Properties predicted by machine learning for materials that may not exist.

Compound & Symmetry & Theory & Result \\
\hline
La2NbWO6 & P21212 & ML-r²SCAN+U & hole effective mass m_h* 4 m0 \\
BaPt2S3 & P41212, No. 92 & ML-DFT-r2SCAN & hole effective mass m_h* 1.4 m0 \\
Ba6N2S3 & C2/m, No. 12 & ML-DFT-r2SCAN & hole effective mass m_h* 2.1 m0 \\
K4Nb20WO55 & P4/m, No. 83 & ML-DFT-r2SCAN & hole effective mass m_h* 6 m0 \\
K2RbLiLa2I4Br6 & R3 & ML-r²SCAN+rVV10 & hole effective mass m_h* 5 m0 \\
Ca4PbTe5 & I4/m, No. 87 & ML-r²SCAN+rVV10 & hole effective mass m_h* 0.5 m0 \\
MgWN2 & R3m & ML-DFT-r2SCAN & hole effective mass m_h* 0.4 m0 \\
As2(SeO3)3 & P21/c & ML-DFT-r2SCAN & hole effective mass m_h* 4 m0 \\
Rb2FrTl3F6 & C2/m, No. 12 & ML-DFT-r2SCAN & hole effective mass m_h* 4 m0 \\
AsRuO2Cl2 & Pmm2, No. 25 & ML-r²SCAN+U+rVV10 & hole effective mass m_h* 1.5 m0 \\
RaMnO(BO3) & Pnma, No. 62 & ML-r²SCAN+U & hole effective mass m_h* 2.3 m0 \\
KSrAs & Pnma, No. 62 & ML-r²SCAN+rVV10 & hole effective mass m_h* 2.8 m0 \\
Mg2AlTl2GaF12 & Pm, No. 6 & ML-r²SCAN+U & hole effective mass m_h* 4 m0 \\
Rb2Na3Ca3Bi3PdCl22 & P-31c & ML-r²SCAN+rVV10 & hole effective mass m_h* 18 m0 \\
SrCaSeS & R3m & ML-r²SCAN+rVV10 & hole effective mass m_h* 0.8 m0 \\
CsCdPaS4 & P21/m, No. 11 & ML-r²SCAN+rVV10 & hole effective mass m_h* 1.1 m0 \\
TmCl3·6H2O & P2/c, No. 13 & ML-r²SCAN+rVV10 & hole effective mass m_h* 6 m0 \\
Y9CdTaMo5O32 & P2, No. 3 & ML-DFT-r2SCAN & hole effective mass m_h* 7 m0 \\
TbTeF & P4/nmm, No. 129 & ML-DFT-r2SCAN & hole effective mass m_h* 0.4 m0 \\
Tl5LaCl8 & I-4, No. 82 & ML-r²SCAN+rVV10 & hole effective mass m_h* 2.0 m0 \\
C16H36Ag2I4O5 & C2, No. 5 & ML-r²SCAN+rVV10 & hole effective mass m_h* 6 m0 \\
LiBiTeBr2 & P-43m, No. 215 & ML-r²SCAN+rVV10 & hole effective mass m_h* 1.3 m0 \\
Zn2MnTeO6 & R3 & ML-r²SCAN+U & hole effective mass m_h* 6 m0 \\
Cd2Ge2As3P & C2, No. 5 & ML-HSE06 with spin-orbit coupling where it matters, averaged at 300 K, over all directions & direction-averaged hole mass from HSE06 0.26 m0 \\
CsPbScCl6 & P312, No. 149 & ML-r²SCAN+rVV10 & hole effective mass m_h* 16 m0 \\
Na2InBTe2Se2 & P-1, No. 2 & ML-r²SCAN+rVV10 & hole effective mass m_h* 0.8 m0 \\
SrAs2Se4 & P1, No. 1 & ML-r²SCAN+rVV10 & hole effective mass m_h* 1.3 m0 \\
Mg6SnPb3O14 & C2/c, No. 15 & ML-DFT-r2SCAN & hole effective mass m_h* 4 m0 \\
BaZr3O4F6 & Fm-3m & ML-DFT-r2SCAN & hole effective mass m_h* 4 m0 \\
Nd2Mn2O7 & P21, No. 4 & ML-r²SCAN+U & hole effective mass m_h* 5 m0 \\
Sb2ScO4F & P4/mmm, No. 123 & ML-DFT-r2SCAN & hole effective mass m_h* 0.8 m0 \\
C10H15N3S8 & P1, No. 1 & ML-r²SCAN+rVV10 & hole effective mass m_h* 6 m0 \\